Estimates, from a fitted model

# ML-estimated Debye temperature θ_D [kelvin]; ML-estimated bulk modulus [GPa]; ML-estimated volume per atom [Å³]; ML-estimated thermal conductivity κ [W/m·K]; ML-estimated shear modulus [GPa]
SrEu2P2: 250 46.5 29.5 2.11 29.4
zirconium erbium antimonide (ZrEr$_{2}$Sb): 230 71 26.0 10.2 36.2
SbSnTe: 190 37.2 31.1 3.48 21.5
sodium aluminum zinc antimonide (NaAlZnSb$_{2}$): 210 35.8 26.2 1.81 14.1
lithium gallium phosphide (LiGa$_{0.15}$P$_{4.85}$): 380 31.2 19.89 4.32 23.1
Au$_{2}$Pd intermetallic: 210 174 16.12 202 39.2
Tb$_{0.8}$Er$_{0.2}$RhIn$_{5}$ intermetallic: 250 79 22.5 44.9 41.3
dysprosium zirconium oxide (Dy$_{2}$Zr$_{2}$O$_{7}$): 520 169 13.15 1.94 92
ClEuO$_{3}$Sn: 310 86 16.09 3.89 39.4
rubidium titanium lead oxide (Rb$_{4}$Ti$_{3}$Pb$_{3}$O$_{13}$): 250 51 17.61 1.38 23.5
BaNiSi3: 420 80 18.64 25.0 56
Zn$_{9}$Cu$_{2}$ intermetallic: 340 87 14.26 103 45.9
CaAl9Ir: 400 87 18.14 24.8 44.5
BBr$_{3}$Cl$_{8}$Hf$_{2}$: 140 12.8 28.5 0.77 6.6
tantalum tin oxide (Ta$_{2}$SnO): 240 165 15.92 15.2 56
AsIrSi: 380 188 15.92 17.3 109
Ir$_{2}$SbSn: 240 165 18.50 25.6 65
SrSi$_{1.9}$Ge$_{0.1}$: 380 54 23.6 4.81 34.1
cadmium cobalt phosphide (CdCo$_{2}$P$_{2}$): 360 113 14.10 18.7 62
LuCdLi4 (space group F-43m): 220 28.6 21.1 28.5 12.2
Ir2O9Pd14: 270 197 12.49 6.8 45.3
Mg$_{3}$Ni$_{2}$In intermetallic: 320 73 17.38 37.3 35.2
C$_{0.97}$N$_{0.03}$: 1100 152 8.40 187 135
ErPtSb: 260 124 22.9 3.17 57